A fitted model's guesses for real and hypothetical materials (not calculations):

| crystal | space group | method | remark | estimated bandgap [eV] |
|---|---|---|---|---|
| P2Se5 | P21/c, No. 14 | ML-evGW0 | - | 3.05 |
| NaH3As2O7 | Pnma, No. 62 | ML-HSE06 | - | 5.62 |
| RbBaNa2PS4 | P-6, No. 174 | ML-HSE06 | - | 2.75 |
| BiMgZnAlTe2 | P3m1, No. 156 | ML-GW (G0W0 from r2SCAN) | - | 1.28 |
| NaCsIn2Se4 | R-3m | ML-HSE06 | - | 1.84 |
| Fr2MnCl4 | I4/mmm, No. 139 | ML-GW (G0W0 from HSE06) | - | 6.64 |
| Mg27Cd8GeTe36 | P-4m2, No. 115 | ML-HSEsol | - | 1.53 |
| AsBiCr2O6 | R3, No. 146 | ML-HSE06 | - | 3.11 |
| Ag2CaIn2Se5 | I-42d, No. 122 | ML-DD-r2SCANH with spin-orbit coupling | - | 1.74 |
| AgCuCdSiS4 | I-4, No. 82 | ML-HSE06 with spin-orbit coupling | - | 2.16 |
| Ag2PrIrO6 | C2/m, No. 12 | ML-HSE06 | 4f levels left out | 0.16 |
| La6P2Te3S | C2/m, No. 12 | ML-HSE06 | - | 0.00 |